Task: estimate the ML-DFT (r2SCAN) result for the (210) facet of GaAs2 (No. 205).
Answer: electron work function 4.8 eV

Task: estimate the ML-r2SCAN+rVV10 result for the (100) facet of YLu3Ge2S2 (No. 5).
Answer: electron work function 3.8 eV

Q: What does ML-r2SCAN+rVV10 give for the (101) surface of Na3Th3Ga6Cu10Sb2 (P1)?
A: The electron work function is 3.7 eV.

Q: What does ML-DFT (r2SCAN) give for the (10-11) facet of FeCuGa (No. 194)?
A: The electron work function is 4.5 eV.